Estimates, from a fitted model

Columns: ML-estimated band gap [eV]; ML-estimated average volume per atom [Å³]; ML-estimated formation enthalpy [eV atom⁻¹]; ML-estimated Young's modulus [gigapascals]
PbTe0.6Se0.35S0.0475Au0.0025 = 0.29 31.2 -0.40 61
Rb4Si3B5.95Cr0.05O17 = 5.42 12.98 -2.77 97
HfTeS = 0.69 26.2 -1.37 54
Sr0.8Ba1.2CeIrO6 = 0.94 14.69 -2.70 123
Ce2RbGeBr9 = 3.04 33.7 -1.87 23.0
SnBaS3 = 1.69 24.7 -1.36 68
ScLaTl2O6 (space group P63cm) = 2.50 14.40 -2.36 140
BaSr4Si2N6 = 2.65 16.95 -1.20 93